Compound	Functional	Remark	ΔE_f [eV atom⁻¹]
amorphous Si46Y42Ti12 oxynitride with 22% N	ML-r²SCAN	a learned potential made the glass	-2.88
a-SiAlLaOx (Si:Al:La = 76:17:7)	ML-r²SCAN	a learned potential made the glass	-3.00